ML-r2SCAN+rVV10 predicts that Hf(0001) on S-ended Ti2SC(0001) (211 MAX structure) (remark: this method failed a lab check) has an ideal work of separation of 3.7 J/m^2. ML-r2SCAN+rVV10 gives Pt3Sn(111) on YAlO3(001) (orthorhombic perovskite structure) (remark: this method failed a lab check) an ideal work of separation of 1.3 J/m^2.